Surrogate-model predictions

compound	theory	remark	result
Co₂FeSi (110) grown on Hf₅Si₃ (101̄0)	surrogate r2SCAN+rVV10	-	ideal work of separation (W_sep) 4.33 J/m²
La₂Sn₂O₇ (100) grown on TmN (100)	surrogate r2SCAN+rVV10	-	ideal work of separation (W_sep) 1.39 J/m²
Zr₅Al₃C (101̄0) grown on Ba₂MgWO₆ (100)	surrogate r2SCAN+rVV10	this method failed a lab check: work of separation	ideal work of separation (W_sep) 2.38 J/m²
LuIr₂ (100) grown on ZnGeN₂ (010)	surrogate r2SCAN+rVV10	this method failed a lab check: work of separation	ideal work of separation (W_sep) 3.06 J/m²
Pt (111) grown on CoGa (110)	surrogate r2SCAN+rVV10	-	ideal work of separation (W_sep) 3.95 J/m²
ZrSe₃ (001) grown on TlF (100)	surrogate r2SCAN+rVV10	-	ideal work of separation (W_sep) 0.29 J/m²
Pnma Ru2Si(001) on Pnma NiGe(101)	surrogate r2SCAN+rVV10	-	ideal work of separation (W_sep) 3.45 J/m²
film of Ta (110) on VN (001)	surrogate r2SCAN+rVV10	this method has passed no lab check, and failed one on pairs that react	separation work 3.28 J/m²
Pm-3m BaMoO3(100) on P63/mmc MoS2(0001)	surrogate r2SCAN+rVV10	this method failed a lab check: work of separation	ideal work of separation (W_sep) 1.17 J/m²
R-3m MgCN2(01-12) on P63mc ZnO(10-10)	surrogate r2SCAN+rVV10	-	ideal work of separation (W_sep) 1.51 J/m²
Pm-3m YAg(111) on Fm-3m Pd(100)	surrogate r2SCAN+rVV10	-	ideal work of separation (W_sep) 3.88 J/m²
Pm-3m YMg(100) on P63/mmc Ti(0001)	surrogate r2SCAN+rVV10	-	ideal work of separation (W_sep) 2.79 J/m²
K₂SnCl₆ (110) grown on Tl₂PtCl₆ (110)	surrogate r2SCAN+rVV10	-	ideal work of separation (W_sep) 0.41 J/m²
P4/nmm LaCuOS(001) on Fd-3m Ge(110)	surrogate r2SCAN+rVV10	-	ideal work of separation (W_sep) 1.47 J/m²
cubic C (111) grown on Ca₃V₂O₈ (100)	surrogate r2SCAN+rVV10	-	ideal work of separation (W_sep) 1.12 J/m²
Cmcm VB(111) on Pmmn Cu3Ge(001)	surrogate r2SCAN+rVV10	-	ideal work of separation (W_sep) 3.29 J/m²